Surrogate-model predictions

| formula | symmetry | system | functional | remark | result |
|---|---|---|---|---|---|
| 4H-SiC | P63mc | complex of a Mg atom occupying a Si site and a Na_i interstitial | ML-predicted HSE06 | shallow levels aren't counted | (0/-1) level measured from the valence band maximum 0.7 eV |
| β-Ga2O3 | - | Ca on Ga's site next to interstitial Mn | ML-estimated HSE06 | shallow levels aren't counted | E(+2/+1) − E_VBM 1.85 eV |